Surrogate-model predictions

According to surrogate r2SCAN+rVV10, Pd(111) on Ta-ended Ta2N(10−11) (ε-Fe2N structure) (remark: this method has passed no lab check, and failed one on pairs that react) has an ideal work of separation (W_sep) of 5.17 J/m^2.

At the surrogate r2SCAN+rVV10 level, rhombohedral diyttrium carbide (10-14) with a cubic zirconium nitride (100) overlayer shows a separation work of 2.02 J/m^2.

According to surrogate r2SCAN+rVV10, tetragonal lutetium phosphate (100) with a cubic nickel disilicide (110) overlayer (remark: this method failed a lab check: work of separation) has a separation work of 0.4 J/m^2.

According to surrogate r2SCAN+rVV10, cubic lanthanum monoselenide (100) with a tantalum nitride (11-20) [P-62m] overlayer has a separation work of 2.23 J/m^2.

At the surrogate r2SCAN+rVV10 level, Fd-3m Bi2Ir2O7(100) on P21/m Ta2Se3(10-1) shows a separation work of 0.92 J/m^2.

At the surrogate r2SCAN+rVV10 level, orthorhombic barium magnesium fluoride (010) with a tetragonal barium titanate (210) overlayer shows a separation work of 0.79 J/m^2.

According to surrogate r2SCAN+rVV10, cubic TiRu(100) with a cubic LaMg(110) overlayer has a separation work of 3.65 J/m^2.

At the surrogate r2SCAN+rVV10 level, the yttrium(0001)/yttrium fluoride (001) interface (remark: this method failed a lab check: a work of adhesion's change between two substrates) shows an ideal work of separation (W_sep) of 1.27 J/m^2.

According to surrogate r2SCAN+rVV10, orthorhombic strontium hafnate (010) with an orthorhombic Ir3Si4(100) overlayer (remark: this method failed a lab check: work of separation) has a separation work of 1.79 J/m^2.

According to surrogate r2SCAN+rVV10, R-3c Ti2O3(01-12) on Pm-3m AuZn(110) has a separation work of 1.4 J/m^2.

At the surrogate r2SCAN+rVV10 level, orthorhombic nickel monoboride (010) with a tetragonal dicobalt boride (110) overlayer shows a separation work of 4.2 J/m^2.

According to surrogate r2SCAN+rVV10, cubic FeCo(110) with a tungsten(110) [Pm-3n] overlayer has a separation work of 4.87 J/m^2.

According to surrogate r2SCAN+rVV10, trigonal calcium magnesium nitride (10-11) with a cubic CoGa(110) overlayer (remark: this method failed a lab check: work of separation) has a separation work of 1.02 J/m^2.

At the surrogate r2SCAN+rVV10 level, Fm-3m Au(111) on Fm-3m Na2Te(110) (remark: this method failed a lab check: work of separation) shows a separation work of 0.89 J/m^2.

At the surrogate r2SCAN+rVV10 level, rhombohedral Ge4As2Te7(0001) with a cubic Nb3Al2C(100) overlayer (remark: this method failed a lab check: work of separation) shows a separation work of 1.67 J/m^2.

According to surrogate r2SCAN+rVV10, I4/mcm Mo5Si3(101) on P-3m1 Ta2C(0001) has a separation work of 4.95 J/m^2.